Surrogate-model predictions

ML-RPBE run on La2Ni2Cd (space group #65), (010)-oriented surface finished: adsorption energy of H2O by RPBE = -0.39 eV